Surrogate-model predictions

| formula | theory | remark | ideal work of separation (W_sep) [J/m^2] |
|---|---|---|---|
| RbYS₂ (101̄4) [R3̄m]/Ag₂O₃ (110) [Fdd2] junction | ML-r2SCAN+rVV10 | - | 1.98 |
| TiN (100) [Fm3̄m]/Ir₃Ge₇ (100) [Im3̄m] junction | ML-r2SCAN+rVV10 | - | 1.44 |
| ZrRu (110) [Pm3̄m]/CoGe₂ (201) [Cmce] junction | ML-r2SCAN+rVV10 | - | 3.49 |
| TaS₂ (0001) [P6₃/mmc]/NbP (001) [I4₁md] junction | ML-r2SCAN+rVV10 | - | 2.97 |
| Fm-3m Co2MnGe(110) on Pm-3m SrHg(110) | ML-r2SCAN+rVV10 | - | 2.27 |
| P63/mcm Nb5N6(10-10) on I4/mmm Ca4Sb2O(001) | ML-r2SCAN+rVV10 | this method failed a lab check: work of separation | 1.85 |
| LaPd₃ (110) [Pm3̄m]/Sr (0001) [P6₃/mmc] junction | ML-r2SCAN+rVV10 | - | 2.31 |
| Fe₃O₄ (100) [Fd3̄m]/Mn₃Ga (001) [I4/mmm] junction | ML-r2SCAN+rVV10 | - | 2.59 |
| Cmc21 WP2(010) on P63/mmc Zr2InN(10-10) | ML-r2SCAN+rVV10 | - | 2.44 |
| Ta (110) [Im3̄m]/Zr₃AlN (010) [Cmcm] junction | ML-r2SCAN+rVV10 | - | 4.41 |
| P63/mmc WB2(0001) on P-3m1 La2O3(0001) | ML-r2SCAN+rVV10 | this method failed a lab check: work of separation | 1.77 |
| Pt (110) [Fm3̄m]/Ag₂O (100) [Pn3̄m] junction | ML-r2SCAN+rVV10 | this method failed a lab check: work of separation | 2.81 |